Predictions of a model fitted to DFT.

Within ML-r2SCAN, ThBeCs2Se4 (012) (Fddd) is found to have a γ_surf of 0.24 J/m2.

Al19AuLa5 (I4mm) was studied in ML-r2SCAN, where its bulk modulus K equals 75 GPa.

Within ML-r2SCAN+U and HSE06, Mg8AlV15O32 (R-3m) is found to have a static dielectric constant ε0 of 10.3.

Sn7Zr8HfSe16S16 (I41md) was studied in ML-r2SCAN, where its optical dielectric constant calculated with r2SCAN equals 8.4.

Within an ML model of a learned potential, amorphous 35.1Al2O3·54.1SiO2·10.8MgO is found to have a density (d) of 2.58 g/cc.

AgZn2InO4 (I-42m) was studied in ML-r2SCAN (remark: without LO-TO splitting), where its highest Γ-point phonon frequency equals 578 1/cm.

Within ML-r2SCAN+rVV10, Ag7Al7ZrTe7Se9 (11-20) (R3m) is found to have a γ_surf of 0.47 J/m2.

The Dy_Ba defect in TiBaO3 (R3m) was studied in ML-HSE06 (remark: further charges may be stable; 4f levels left out), where its charge-state transition level (1+/0) referenced to the VBM equals 3.59 eV.